Estimates from a network trained on simulations for materials that may not exist:

We ran ML-PBEsol on La2ScSn2C (space group Cmcm) and found that its E_f is -0.64 eV/atom.
When Ga2Y2SrO7 (space group No. 139) is calculated with ML-PBEsol, the E_f is -2.82 eV/atom.
When Hg3Zn9I2Br6 (space group No. 43) is calculated with ML-r2SCAN+D4, the E_f is -0.48 eV/atom.
We ran ML-r2SCAN on Cr7ReN16 (space group P-6m2) and found that its E_f is -0.19 eV/atom.
When RaLu2F8 (space group C2/m) is calculated with ML-r2SCAN, the E_f is -3.92 eV/atom.
We ran ML-r2SCAN on Zn2CaO3 (space group No. 166) and found that its E_f is -2.06 eV/atom.
We ran ML-r2SCAN on Ca5Zn2Sn (space group I4/mcm) and found that its E_f is -0.39 eV/atom.
We ran ML-r2SCAN+rVV10 on TiCa3O6 (space group No. 2) and found that its E_f is -3.04 eV/atom.
When La6SbSe3S2 (space group C2/m) is calculated with ML-r2SCAN+rVV10, the E_f is -2.21 eV/atom.
We ran ML-r2SCAN+U on BeAl2VO6 (space group P21/c) and found that its E_f is -3.02 eV/atom.
When InSiSe3 (space group Pca21) is calculated with ML-HSE06, the E_f is -0.56 eV/atom.
When PtZnDyO4 (space group No. 123) is calculated with ML-r2SCAN+U, the E_f is -2.03 eV/atom.
We ran ML-r2SCAN on Bi2Si4O11 (space group P2/c) and found that its E_f is -2.50 eV/atom.
When Ba3CaRe2N6 (space group P-3m1) is calculated with ML-r2SCAN, the E_f is -0.97 eV/atom.
We ran ML-r2SCAN on Sn2InSr7 (space group No. 139) and found that its E_f is -0.55 eV/atom.
We ran ML-r2SCAN on ZnHgSe2 (space group No. 160) and found that its E_f is -0.53 eV/atom.